Estimates, from a fitted model

For each compound: ML-estimated shear wave velocity [m/s]; ML-estimated formation enthalpy [eV/at.]
Na3BiSe4 | 1478 -0.8
LiCl0.97K0.03 | 3018 -2.1
HfSe8I4O2 | 1388 -0.55
Rb24Si136 | 4157 -0.08
SrCo0.05Ni1.95As2 | 2185 -0.68
Ba0.92Ni4Sb5.22Sn6.78 (No. 204) | 2402 -0.32
KGeTaS4.9O0.1 | 2097 -1.0
TiCoAs | 3575 -0.8
ZrIn | 2711 -0.44
Ag2Cu3 | 1932 0.04
AlSi2 | 4130 0.03
Ca3Bi0.96Sb0.04N | 3310 -1.2
La0.04Ce0.96Rh2P2 | 3069 -1.2
LuMgNi | 1987 -0.31
K2TiSe3 | 1841 -1.4
Ba3Na3InAs4 | 2115 -0.9
Mg2Si0.632Ge0.158Sn0.2Sb0.01 | 4103 -0.27
Cu0.91Co0.09MnSb | 2242 -0.14
Fe2GeO5 | 3754 -1.8
BaGa2O4 | 2691 -2.6
In4Si2S3O7 | 2910 -1.9
Cd0.95Mg0.05 | 1528 -0.01
Ti2TeN2 | 3304 -1.4
Cr0.6Eu0.4Se | 2051 -1.3